Estimates, from a fitted model

# ML-estimated index of refraction; ML-estimated volume per atom [Å³]; ML-estimated thermal conductivity [W/mK]
LiBH2CO5: 1.5 9.25 1.76
FeLaO6Rh2: 2.8 11.65 4.08
KCaV3Cu4O13: 2.1 12.44 1.84
SiP5BrO9: 1.7 16.23 2.46
Tl3Te3As: 3.8 32.5 0.374
Sn0.85Ti0.15O2: 2.1 11.62 19.0
SnMg6P10: 3.1 20.4 2.58
Ag3In2(AsO4)3: 1.9 13.24 2.25
NbHg3N3Cl10F20: 1.6 18.68 0.65
AgGeN: 2.8 15.58 5.4
Ag2GeO3: 2.2 14.25 1.15
Tm2PrInO6: 2.0 13.97 2.95
Na2Sr2S3O12: 1.6 13.23 1.48
F2: 1.4 15.15 2.33
Tb0.05Dy0.95Br3: 1.9 34.0 0.80
Na0.1Li0.1CdP2: 3.2 22.1 2.07